{"compound": "melt-quenched amorphous Si0.88Zn0.12Ox", "method": "ML-r2SCAN+rVV10", "remark": "a learned potential made the glass", "formation energy per atom (E_form) [eV per atom]": -2.84}
{"compound": "melt-quenched amorphous In0.71Al0.13Sn0.12Ga0.04O1.56", "method": "ML-r2SCAN+rVV10", "remark": "a learned potential made the glass", "formation energy per atom (E_form) [eV per atom]": -1.96}
{"compound": "amorphous Zr47B41W12", "method": "ML-r²SCAN", "remark": "a learned potential made the glass", "formation energy per atom (E_form) [eV per atom]": -0.27}
{"compound": "a-Fe0.88Sc0.08P0.04", "method": "ML-r²SCAN", "remark": "a learned potential made the glass", "formation energy per atom (E_form) [eV per atom]": 0.03}
{"compound": "melt-quenched amorphous W0.63Pb0.25Te0.12O2.38", "method": "ML-r2SCAN+rVV10", "remark": "a learned potential made the glass", "formation energy per atom (E_form) [eV per atom]": -2.08}
{"compound": "melt-quenched amorphous aluminum lanthanum scandium silicon oxynitride (Al0.36La0.29Sc0.21Si0.14O1.201N0.246)", "method": "ML-r2SCAN+rVV10", "remark": "a learned potential made the glass", "formation energy per atom (E_form) [eV per atom]": -3.12}
{"compound": "a-Ni0.76Zr0.24", "method": "ML-r²SCAN", "remark": "a learned potential made the glass", "formation energy per atom (E_form) [eV per atom]": -0.28}
{"compound": "amorphous Al61Hf39 oxynitride with 34% N", "method": "ML-r2SCAN+rVV10", "remark": "a learned potential made the glass", "formation energy per atom (E_form) [eV per atom]": -2.71}
{"compound": "amorphous Si54B36P10 oxide", "method": "ML-r2SCAN+rVV10", "remark": "a learned potential made the glass", "formation energy per atom (E_form) [eV per atom]": -2.75}
{"compound": "melt-quenched amorphous silicon boron aluminum oxynitride (Si0.51B0.26Al0.23O0.841N0.609)", "method": "ML-r2SCAN+rVV10", "remark": "a learned potential made the glass", "formation energy per atom (E_form) [eV per atom]": -2.05}
{"compound": "amorphous Sb29As20Ge9Se42", "method": "ML-r2SCAN+rVV10", "remark": "a learned potential made the glass", "formation energy per atom (E_form) [eV per atom]": -0.08}
{"compound": "amorphous Si72Ba13Al8B7 oxynitride with 33% N", "method": "ML-r2SCAN+rVV10", "remark": "a learned potential made the glass", "formation energy per atom (E_form) [eV per atom]": -2.34}
{"compound": "a-Ti0.57Ni0.43", "method": "ML-r²SCAN", "remark": "a learned potential made the glass", "formation energy per atom (E_form) [eV per atom]": -0.24}
{"compound": "amorphous Hf73Sc23Si4 oxide", "method": "ML-r2SCAN+rVV10", "remark": "a learned potential made the glass", "formation energy per atom (E_form) [eV per atom]": -3.72}
{"compound": "melt-quenched amorphous Te0.79Sb0.19Ge0.02", "method": "ML-r2SCAN+rVV10", "remark": "a learned potential made the glass", "formation energy per atom (E_form) [eV per atom]": 0.06}
{"compound": "melt-quenched amorphous Si0.45Sr0.28In0.27O1.58", "method": "ML-r2SCAN+rVV10", "remark": "a learned potential made the glass", "formation energy per atom (E_form) [eV per atom]": -2.78}
{"compound": "melt-quenched amorphous Te0.75Nb0.25O2.12", "method": "ML-r2SCAN+rVV10", "remark": "a learned potential made the glass", "formation energy per atom (E_form) [eV per atom]": -1.58}
{"compound": "melt-quenched amorphous Al0.51Hf0.32Zr0.17O1.75", "method": "ML-r2SCAN+rVV10", "remark": "a learned potential made the glass", "formation energy per atom (E_form) [eV per atom]": -3.48}
{"compound": "melt-quenched amorphous Al0.64La0.28Hf0.08O1.54", "method": "ML-r2SCAN+rVV10", "remark": "a learned potential made the glass", "formation energy per atom (E_form) [eV per atom]": -3.45}
{"compound": "melt-quenched amorphous Zr0.71N0.29", "method": "ML-r²SCAN", "remark": "a learned potential made the glass", "formation energy per atom (E_form) [eV per atom]": -0.92}
{"compound": "melt-quenched amorphous tungsten silicon oxynitride (W0.54Si0.46O2.008N0.354)", "method": "ML-r2SCAN+rVV10", "remark": "a learned potential made the glass", "formation energy per atom (E_form) [eV per atom]": -2.29}
{"compound": "amorphous Si84Hf16 oxynitride with 18% N", "method": "ML-r2SCAN+rVV10", "remark": "a learned potential made the glass", "formation energy per atom (E_form) [eV per atom]": -2.66}
{"compound": "melt-quenched amorphous W0.72Ta0.28O2.86", "method": "ML-r2SCAN+rVV10", "remark": "a learned potential made the glass", "formation energy per atom (E_form) [eV per atom]": -2.41}
{"compound": "melt-quenched amorphous Zr0.7Y0.3O1.85", "method": "ML-r2SCAN+rVV10", "remark": "a learned potential made the glass", "formation energy per atom (E_form) [eV per atom]": -3.74}
{"compound": "amorphous Ge18As40Se33Hf9", "method": "ML-r2SCAN+rVV10", "remark": "a learned potential made the glass", "formation energy per atom (E_form) [eV per atom]": -0.21}
{"compound": "amorphous Zr67Ba25La8 oxynitride with 28% N", "method": "ML-r2SCAN+rVV10", "remark": "a learned potential made the glass", "formation energy per atom (E_form) [eV per atom]": -2.98}
{"compound": "amorphous Fe51B32Mo17", "method": "ML-r²SCAN", "remark": "a learned potential made the glass", "formation energy per atom (E_form) [eV per atom]": 0.00}
{"compound": "a-Ni0.47Co0.26P0.17B0.1", "method": "ML-r²SCAN", "remark": "a learned potential made the glass", "formation energy per atom (E_form) [eV per atom]": -0.19}
{"compound": "melt-quenched amorphous Zr0.92Ta0.08Ox", "method": "ML-r2SCAN+rVV10", "remark": "a learned potential made the glass", "formation energy per atom (E_form) [eV per atom]": -3.61}
{"compound": "melt-quenched amorphous Zr0.55La0.3Hf0.15O1.85", "method": "ML-r2SCAN+rVV10", "remark": "a learned potential made the glass", "formation energy per atom (E_form) [eV per atom]": -3.73}
{"compound": "a-Fe0.63Nb0.22Hf0.08P0.07", "method": "ML-r²SCAN", "remark": "a learned potential made the glass", "formation energy per atom (E_form) [eV per atom]": -0.01}
{"compound": "melt-quenched amorphous Al0.61Y0.23Si0.13B0.03O1.57", "method": "ML-r2SCAN+rVV10", "remark": "a learned potential made the glass", "formation energy per atom (E_form) [eV per atom]": -3.32}